Read every value below as a machine-learned estimate of what the stated method would give, not as a calculation or measurement. Some random noise has been added.

The ML-r2SCAN+rVV10 number for the work of adhesion (energy per area to part the interface into relaxed surfaces, leaving the impurity where the energy is lower) of the interface between Al3Sc(111) and TiSi2(111) (C49 structure) containing H at an areal density of 12.6 nm^-2 (remark: this method has passed no lab check, and failed one on pairs that react) is 1.18 J m⁻².
As for the Al-Nb pair (Alᵢ–Nbᵢ) in germanium, the binding energy of the complex (energy released on pairing) for neutral defects with ML-HSE06 hybrid DFT comes out at 1.1 eV.
For a defect pair of a vacancy on the Al sublattice and an Y substitutional on Al in alpha-Al2O3 (R-3c), the complex binding energy (> 0 is attractive) for neutral pair from neutral constituents at the ML-HSE06 hybrid DFT level of theory is about 0.48 eV.
If you need the relaxed work of separation for OsO2(110) (rutile type) coated with Ru(0001), with 3.3e14 O atoms per square centimetre at the boundary (remark: this method has passed no lab check, and failed one on pairs that react), ML-r2SCAN+rVV10 gives 2.2 J m⁻².
Q: What is the ML-r2SCAN+rVV10 relaxed adhesion energy (work per area to split the interface, minimized over which surface keeps the impurity) for an overlayer of Bi(0001) on MoN-terminated MoN(11-20) (δ-MoN type) with N at 1.71 monolayer coverage at the buried interface (remark: this method has passed no lab check, and failed one on pairs that react)? A: 0.62 J m⁻².
The short answer is that the ML-HSE06 hybrid DFT binding energy (positive if they attract) (between neutral defects) for the (S$_\text{O}$ + B$_\text{i}$) complex in hexagonal lanthana (P-3m1) is 1.0 eV.
Here the binding energy (positive if they attract) (between neutral defects) for the Pt_i–Sc_B center in cubic boron arsenide is given by ML-HSE06 hybrid DFT as 2.7 eV.
For a vacant site bordered by four P in substitutional positions in Si with the Al interstitial attached, the interstitial binding energy (relative to the existing neutral cluster and a distant neutral interstitial, positive if bound) at the ML-HSE06 hybrid DFT level of theory is 4.17 eV.
Note that the ML-r2SCAN+rVV10 work of adhesion (energy per area to part the interface into relaxed surfaces, leaving the impurity where the energy is lower) for an overlayer of Ni(111) on RuO2(110) (rutile type) with H impurities at 1.1e15 cm⁻² at the buried interface (remark: this method has passed no lab check, and failed one on pairs that react) is 1.3 J m⁻².
In the ML-r2SCAN meta-GGA description of Zn at an interstitial site at the boundary between Si(100) and a film of AuCu3 (remark: an idealized interface), the best-site segregation energy is -1.5 eV.
For the Cu3Au(111)/IrO2(110) (rutile type) boundary decorated with N impurities at 5.0e14 cm⁻² (remark: this method has passed no lab check, and failed one on pairs that react), the work of separation (relaxed separated slabs minus the joined interface, per unit area, with the impurity on its preferred side) expected from ML-r2SCAN+rVV10 is 1.7 J m⁻².
